These calculated values have been blurred a little, so none is exact.

Going by approximate PBE0, the binding energy (positive if they attract) (Ga_Al(-2) + v_O(0) → Ga_Al–v_O(-2)) for the vacancy–Ga complex (V_{O}–Ga_{Al}) in α-Al2O3 (remark: some electrons of Ga_Al(-2) may be the host's own) should be about 1.54 eV.
For the O–Ti complex (O_{i}–Ti_{Zr}) in m-ZrO2, we find the approximate HSE binding energy (positive if they attract) (Ti_Zr(0) + O_i(+2) → Ti_Zr–O_i(+2)) to be 0.75 eV.
For the Sr–La complex (Sr_{Hf}–La_{Zr}) in ordered Hf0.5Zr0.5O2 (Pc, monoclinic, an ordered alloy), the binding energy (positive if they attract) (La_Zr(0) + Sr_Hf(0) → La_Zr–Sr_Hf(0)) at the approximate PBE0 level of theory is 0.4 eV.
For Ga on Al's site next to N on O's site in alpha-Al2O3 (R-3c), the binding energy (positive if they attract) (Ga_Al(0) + N_O(-1) → Ga_Al–N_O(-1)) at the approximate PBE0 level of theory is 0.6 eV.
The predicted binding energy (positive if they attract) (Fermi level at the conduction band's bottom) for the Ga–B complex (Ga_{Si}–B_{Si}) in diamond cubic Si (Fd-3m, cubic), using approximate HSE, is -0.33 eV.
